Estimates for ideal, clean interfaces

Calculations on the cubic MgAu(100)/tetragonal Zr2Ni(211) interface with surrogate r2SCAN+rVV10 yield a work of separation of 3.1 J/m².
Calculations on P4/mmm MnPd(001) on Immm RbO(001) with surrogate r2SCAN+rVV10 (remark: this method failed a lab check: work of separation) yield a work of separation of 0.4 J/m².
With surrogate r2SCAN+rVV10, we obtain for the B1 NdS(100)/orthorhombic Sb2Se3(101) interface (remark: this method failed a lab check: work of separation) a work of separation of 0.9 J/m².
With surrogate r2SCAN+rVV10, we obtain for Fm-3m RbI(100) on P4/mbm KAlF4(001) a work of separation of 0.2 J/m².